Machine-learning estimates for possibly hypothetical materials (not first-principles results)

ML-r2SCAN+rVV10 gives FeFr$_{3}$Se$_{3}$ in No. 14 an average electron effective mass of 17 m0.

ML-DFT (r2SCAN) gives LaO$_{3}$U in No. 62 an average electron effective mass of 1.4 m0.

ML-r2SCAN+U gives As$_{2}$MnO$_{7}$Zn in No. 14 an average electron effective mass of 0.4 m0.

ML-r2SCAN+rVV10 predicts that Bi2Mg10Te7 in P21 has an average electron effective mass of 0.21 m0.

ML-r2SCAN+rVV10 predicts that CuLaSe$_{3}$Sr in No. 185 has an average electron effective mass of 0.7 m0.

ML-r2SCAN+rVV10 gives C$_{14}$H$_{12}$V$_{2}$O$_{3}$ in No. 9 an average electron effective mass of 12 m0.

ML-r2SCAN+U predicts that Co$_{2}$O$_{18}$Sr$_{3}$Zn$_{4}$ in No. 12 has an average electron effective mass of 8 m0.

ML-r2SCAN+U+rVV10 gives Ca$_{7}$MnO$_{32}$TaW$_{7}$ in No. 1 an average electron effective mass of 15 m0.